Learned estimates of DFT results for known or invented materials:

amorphous La41Mg28B18Si13 oxide | ML-r2SCAN+rVV10 (remark: a learned potential made the glass) | Young's modulus: 84 GPa